These notes report only estimates from a machine-learned model of what the named methods would give, not calculations or measurements. Some random noise has been added.

ML-predicted HSE | the Ti-N pair (Ti_i–N_Si) in elemental silicon-I | E_bind for neutral pair from neutral constituents (> 0 is attractive) | 1.9 eV
Using ML-predicted HSE, we find that the binding energy of the complex (positive if bound) for neutral defects for a substitutional F impurity neighboring Hf in an interstitial position in diamond-cubic Ge is 2.9 eV.
For diamond cubic Si (Fd-3m) containing an extra Mn atom between lattice sites attached to the dopant-decorated vacancy GaV, ML-predicted HSE gives the interstitial binding energy (relative to the existing neutral cluster and a distant neutral interstitial, positive if bound) as 2.79 eV.
For the binding energy (positive if they attract) (between neutral defects) of the fluorine–gallium complex (F_Ge–Ga_Si) in zincblende GeSi (modeled as an ordered alloy), ML-predicted HSE yields 1.8 eV.
For the GeAl3V cluster in diamond cubic Si (Fd-3m), the total neutral-cluster binding energy at the ML-predicted HSE level of theory is 4.1 eV.
Within ML-predicted HSE, the binding energy (positive if they attract) (between neutral defects) for Ge on Si's site next to Zr on Si's site in diamond cubic Si (Fd-3m) comes to 0.70 eV.
According to ML-predicted HSE, the binding energy (positive if they attract) (between neutral defects) for yttrium on a lattice site neighboring bromine on a lattice site in Si equals about 3.2 eV.
